Compound; Space group; Case; Method; Diffusion barrier [eV]
HgBeS2; Cc; beryllium diffusion via vacancies, ion charge: 2, path: the easiest; ML-HSE06 on a learned potential's paths; 1.38
Na6Ca2Y2Be3O11; Imm2; O migration by the vacancy mechanism, charge: -2, path: the easiest; ML-r²SCAN on a learned potential's paths; 0.92
Ca12MgAg5; Immm; Ca migration by the vacancy mechanism, path: the easiest; ML-r²SCAN on a learned potential's paths; 0.42
TaSe2; Cmcm; selenium diffusion via vacancies, path: the easiest; ML-r²SCAN on a learned potential's paths; 1.31